Neural-network predictions for known or invented materials (not calculations).

Calculations on GaAs/InxGa1−xAs (x = 0.4375), coherently strained to (001)-oriented InP with ML-HSE06+SOC (remark: this method failed a lab check) yield an electron barrier from the first layer into the second of -0.21 eV.
Calculations on the (1 -1 1) facet of LiNa2P7 (P-1, #2) with ML-r²SCAN yield an ionization energy of 4.50 eV.
Calculations on lithium incorporated on the calcium sublattice (Li_{Ca}) in CaO (Fm-3m, #225) with ML-PBE0 (remark: further charges may be stable) yield a transition level above valence band (0/-1) of 0.89 eV.
With ML-r²SCAN, we obtain for Bi2FInO4 (P2/m, #10) a hole mass of 1.45 m_e.
With ML-r²SCAN, we obtain for a neutral nitrogen-site vacancy (V_{N}) in Mo6N27RhTi20 (Fm-3m, #225) (N-rich) a formation energy of -0.07 eV.
Calculations on BBaGa6S15Sc2 (P-1, #2) with ML-r²SCANh yield a formation energy of -1.20 eV per atom.
With ML-r²SCAN+rVV10, we obtain for AlTaO4 (010) [Pbcn] deposited on MgPd (110) [Pm-3m] (remark: this method failed a lab check) a work of separation of 1.33 J/m².
With ML-r²SCAN, we obtain for a stack with a mixed oxide of indium (50%) and tungsten (50%) between amorphous SiO2 and amorphous HfO2 (remark: a learned potential made the glass; this method failed a lab check; the HfO2 is largely crystalline) a threshold shift of -0.205 V.
With an ML model of the study of adsorption in HSE06+D4 (starting from r²SCAN+rVV10's structures), we obtain for the (010) surface of Al4AsP3 (Amm2) an adsorption energy of O by HSE06+D4 of 0.34 eV.
With ML-r²SCAN+rVV10 with HSE06 band edges, we obtain for α-In2Se3 monolayer (octahedral In down) in contact with Pb (111) (remark: this method failed a lab check) an electron barrier of -0.53 eV.
With ML-r²SCAN+rVV10 with HSE06 band edges, we obtain for CoSi (100) [P213] on Ba2HfS4 (001) [I4/mmm] (remark: this method failed a lab check) an electron barrier of -0.32 eV.
Calculations on NaSiTe3 (R-3) with ML-r²SCAN yield a bulk modulus of 16.3 GPa.
With ML-r²SCAN+rVV10, we obtain for TlAsF4 (P21/c) an electron effective mass of 1.26 electron masses.
Calculations on VIr2 (Cmcm) with ML-r²SCAN yield a predicted band gap of 0.00 eV.
Calculations on TaC (100) [Fm-3m] deposited on BiPO4 (10-10) [P3121] with ML-r²SCAN+rVV10 (remark: this method failed a lab check) yield a work of separation of 0.90 J/m².
Calculations on Fe3O13P3Sr (P21/m, #11) with ML-r²SCAN+U and HSE06 yield a static dielectric constant of 10.4.
With ML-r²SCAN+rVV10, we obtain for a-Te-Ga-P-Ag (20 at.% Ga, 12 at.% P and 8 at.% Ag, balance Te) (remark: a learned potential made the glass) a formation energy of -0.08 eV/atom.
With ML-r²SCAN, we obtain for Al3GaS6 (P1, #1) an electronic permittivity of 4.81.
Calculations on a neutral W vacancy in In6WO12 (R-3) (W-rich) with ML-r²SCAN yield a formation energy of 14.84 eV.
With ML-r²SCAN, we obtain for Ga3GeMgSb5 (C2221, #20) a bulk modulus of 49.4 GPa.
With ML-r²SCAN, we obtain for Cu2La3Pd4Pt2 (Immm, #71) a plasma frequency of 3.13 eV.
Calculations on MoTe2 monolayer in contact with Ti (10-11) with ML-r²SCAN+rVV10 with HSE06 band edges (remark: this method failed a lab check) yield an electron barrier of 0.67 eV.
With ML-r²SCAN, we obtain for a neutral hydrogen-site vacancy (V_{H}) in fluorite-type GdH2 (H-rich) a formation energy of 1.68 eV.
With ML-r²SCAN+rVV10 with HSE06 band edges, we obtain for SnO monolayer in contact with Al (111) (remark: this method failed a lab check) an electron barrier of 1.57 eV.